Estimated by a model fitted to DFT

zinc-blende SiC, complex formed by an interstitial Li atom and a N substitutional on C
functional: ML-predicted HSE
remark: shallow levels aren't counted
(2+/0) level relative to the valence band maximum: 2.07 eV

monoclinic HfO2 (P21/c), Li on Hf's site next to interstitial F
functional: estimated HSE
binding energy Eb (Fermi level at the host's own trapped hole's level, positive = bound): -0.39 eV